- HfAlAuS<sub>5</sub> (Cm): ML-r2SCAN+rVV10 B/G ratio 2.16
- RbNaLiBr<sub>3</sub> (C2/m): ML-DFT (r2SCAN) B/G ratio 2.08
- NiRh<sub>4</sub>IrGa<sub>2</sub> (P4/mmm): ML-DFT (r2SCAN) B/G ratio 2.48
- Y<sub>7</sub>In<sub>7</sub>Sn<sub>9</sub>RuPt<sub>12</sub> (P-3c1): ML-DFT (r2SCAN) B/G ratio 2.95
- LaNbC<sub>2</sub> (Pnma): ML-DFT (r2SCAN) B/G ratio 1.95
- CaYIn<sub>3</sub>Ga<sub>3</sub>Hg<sub>3</sub> (P-62m): ML-DFT (r2SCAN) B/G ratio 3.49
- Ta<sub>2</sub>WMoSi<sub>4</sub> (Amm2): ML-DFT (r2SCAN) B/G ratio 1.67
- Sc<sub>2</sub>AgPd<sub>3</sub> (Pmm2): ML-DFT (r2SCAN) B/G ratio 3.61
- SrMg<sub>3</sub>Al (I4mm): ML-DFT (r2SCAN) B/G ratio 1.70
- TiTeSe (P3m1): ML-DFT (r2SCAN) B/G ratio 1.50
- Nb<sub>4</sub>GaPt<sub>2</sub> (R-3m): ML-DFT (r2SCAN) B/G ratio 3.19
- Ir<sub>2</sub>Te<sub>4</sub>O<sub>11</sub> (C2/c): ML-DFT (r2SCAN) B/G ratio 1.61
- Ac<sub>3</sub>La<sub>3</sub>Cu<sub>2</sub>Sb<sub>2</sub>Se<sub>14</sub> (P-1): ML-r2SCAN+rVV10 B/G ratio 2.02
- C<sub>23</sub>H<sub>29</sub>O<sub>4</sub>V (P1): ML-r2SCAN+rVV10 B/G ratio 2.09
- Ca8HoMg4Fe3O24 (I4mm): ML-r2SCAN+U B/G ratio 1.84
- GdNbNi<sub>5</sub>Te<sub>3</sub> (I4mm): ML-DFT (r2SCAN) B/G ratio 2.17